A fitted model's guesses for real and hypothetical materials.

| Formula | Space group | Functional | Result |
|---|---|---|---|
| Tl2PbAs2Se6 | P-3 | ML-r²SCAN+rVV10 and r²SCAN | strongest infrared line wavenumber 234 cm-1 |
| Al$_2$Rh$_5$Ru | R3m | ML-r2SCAN | slope of ln(magnetic moment) vs. ln(volume) 5.51 |
| La3Al3V8Ni2O32 | P-1 | ML-r²SCAN+U | elastic anisotropy index Aᵁ 0.39 |
| NaMn$_2$H$_2$Si$_3$BS$_{11}$ | P$\bar{1}$ | ML-r²SCAN+U | longitudinal wave speed c$_L$ 4.26 km s⁻¹ |